ML-r²SCAN gives the (013) surface of Hf25Zr10FePC34 (space group Imm2) a r²SCAN adsorption energy of H of -0.77 eV.
an ML model of the study of adsorption in HSE06+D4 (starting from r2SCAN+rVV10's structures) gives a (110) slab of indium antimonide (InSb) (space group F-43m) an energy of adsorption of sulfur from D4-corrected HSE06 of 0.00 eV.
ML-BEEF-vdW, on RPBE's structures predicts that the (10-10) surface of Ti2ScTa (space group P63/mmc) has a BEEF-vdW adsorption energy of CO of -3.32 eV.
an ML model of the study of adsorption in HSE06 (starting from r2SCAN's structures) gives a (110) slab of La3FeN (space group Pm-3m) a hybrid-DFT (HSE06) adsorption energy for *O of -2.66 eV.
ML-RPBE gives the (111) surface of LiCo2B (space group Fm-3m) an E_ads of OH (RPBE) of -1.00 eV.
ML-r²SCAN gives a (110) slab of LiVMnO4 (space group Imma) a DFT-r2SCAN NH3 adsorption energy of -0.87 eV.
an ML model of the study of adsorption in HSE06+D4 (starting from r2SCAN's structures) gives a (001) slab of stannite-type Cu2CdGeTe4 an energy of adsorption of oxygen from D4-corrected HSE06 of 1.71 eV.
ML-RPBE gives a (110) slab of ScRh2Sb (space group Fm-3m) a RPBE adsorption energy of S of -1.79 eV.
ML-RPBE predicts that the (211) surface of Sr4TiTa3O12 (space group Im-3m) has an E_ads of OH (RPBE) of -2.29 eV.
an ML model of the study of adsorption in HSE06+D4 (starting from r2SCAN's structures) gives a (110) slab of W4AlC3Bi (space group Pmc21) an energy of adsorption of hydrogen from D4-corrected HSE06 of -0.98 eV.
ML-RPBE predicts that a (001) slab of CaZr2As3 (space group Pnma) has a RPBE adsorption energy of N of 0.51 eV.
ML-r²SCAN gives a (001) slab of VPtRh (space group Cmcm) a r²SCAN adsorption energy of H of -0.63 eV.
ML-RPBE gives a (0001) slab of Co2Si3 (space group P-3m1) a RPBE adsorption energy of H of -0.30 eV.
ML-RPBE predicts that a (20-1) slab of La5RuPt2 (space group C2/m) has an E_ads of CH3 (RPBE) of 0.46 eV.
ML-RPBE gives a (102) slab of YCuAs2 (space group P4/nmm) an E_ads of OH (RPBE) of -1.22 eV.
ML-RPBE gives the (10-110) surface of La5Se4 (space group R-3m) a RPBE adsorption energy of H of -0.64 eV.
an ML model of the study of adsorption in HSE06 (starting from r2SCAN+rVV10's structures) predicts that a (230) slab of CuMg2AlSe4 (space group Pmn21) has a CO adsorption energy (HSE06) of -0.58 eV.
an ML model of the study of adsorption in HSE06+D4 (starting from r2SCAN's structures) gives a (10-10) slab of Ti3In8 (space group R-3) an energy of adsorption of sulfur from D4-corrected HSE06 of -2.31 eV.
ML-r²SCAN predicts that a (103) slab of Li2CdGeS4 (space group I-4) has a r²SCAN adsorption energy of S of 0.13 eV.
ML-RPBE gives the (100) surface of InAlO3 (space group Pnma) an E_ads of OH (RPBE) of 1.18 eV.
ML-RPBE predicts that a (100) slab of Ta2V2C3 (space group C2/m) has an E_ads of CO (RPBE) of -1.96 eV.
an ML model of the study of adsorption in HSE06 (starting from r2SCAN's structures) predicts that a (111) slab of Dy3Fe6Ge5 (space group P1) has a hybrid-DFT (HSE06) adsorption energy for *H of -0.90 eV.
an ML model of the study of adsorption in HSE06 (starting from r2SCAN's structures) predicts that a (312) slab of Mn2O5 (space group I-4) has a hybrid-DFT (HSE06) adsorption energy for *S of 0.57 eV.
an ML model of the study of adsorption in HSE06+D4 (starting from r2SCAN's structures) gives the (101) surface of SiIn5Te8 (space group C2) an energy of adsorption of oxygen from D4-corrected HSE06 of -0.27 eV.